Predictions of a model fitted to DFT for real and hypothetical materials:

Mg3Pd in Cmcm by ML-r²SCAN -> ħω_p 6.1 eV
Ta3Ca–a-Al2O3 interface, with 7 interfacial O atoms per nm² by ML-r²SCAN (remark: a learned potential made the glass; this method failed a lab check) -> Φ_m,eff 3.2 eV
amorphous Sc2O3/Al2O3-doped SiO2 (15.4 mol% Sc2O3 and 3 mol% Al2O3) by ML-r²SCAN (remark: a learned potential made the glass) -> per-atom formation energy -3.1 eV atom⁻¹
Rb2GeO2S in P21 by ML-r²SCAN+rVV10 -> ΔE_f -1.7 eV atom⁻¹